Surrogate-model predictions

Within ML-estimated r2SCAN+rVV10, Bi(0001) (R3̄m) on Ti₃InN(111) (Pm3̄m) is found to have a work per unit area to separate the interface into two free surfaces of 1.2 J m-2. Within ML-estimated r2SCAN+rVV10, PmPo(100) (Fm3̄m) on Ni₃P(110) (I4̄) is found to have a work per unit area to separate the interface into two free surfaces of 1.8 J m-2. Within ML-estimated r2SCAN+rVV10, Hf₃AlN(010) (Cmcm) on Sn(101) (I4₁/amd) is found to have a work per unit area to separate the interface into two free surfaces of 3.2 J m-2. Within ML-estimated r2SCAN+rVV10, LaRh₂(100) (Fd3̄m) on Co₂Si(001) (Pnma) is found to have a work per unit area to separate the interface into two free surfaces of 3.4 J m-2. Ho(101̄0) (P6₃/mmc) on Y₂BiO₂(101) (I4/mmm) was studied in ML-estimated r2SCAN+rVV10, where its work per unit area to separate the interface into two free surfaces equals 2.2 J m-2. Within ML-estimated r2SCAN+rVV10, P63/mmc MoSe2(0001) on P63/mmc Al5C3N(0001) is found to have a work per unit area to separate the interface into two free surfaces of 0.6 J m-2. Within ML-estimated r2SCAN+rVV10, TaN(101̄0) (P6̄m2) on TaRuSb(100) (F4̄3m) (remark: this method failed a lab check: work of separation) is found to have a work per unit area to separate the interface into two free surfaces of 1.7 J m-2. K₃AuO(100) (Pm3̄m) on Na₂HgO₂(001) (I4/mmm) was studied in ML-estimated r2SCAN+rVV10, where its work per unit area to separate the interface into two free surfaces equals 0.3 J m-2. Within ML-estimated r2SCAN+rVV10, Cs₂P₃(001) (Fmmm) on 4H SiC(101̄0) is found to have a work per unit area to separate the interface into two free surfaces of 0.6 J m-2. LaGaO₃(100) (Pnma) on DyNiSb(110) (F4̄3m) was studied in ML-estimated r2SCAN+rVV10, where its work per unit area to separate the interface into two free surfaces equals 1.5 J m-2. Within ML-estimated r2SCAN+rVV10, Ta₃AlC₂(0001) (P6₃/mmc) on BaPd(111) (Cmcm) is found to have a work per unit area to separate the interface into two free surfaces of 2.4 J m-2. Within ML-estimated r2SCAN+rVV10, Pnma NiSi(001) on P42/nmc HfO2(001) (remark: this method failed a lab check: work of separation) is found to have a work per unit area to separate the interface into two free surfaces of 1.6 J m-2.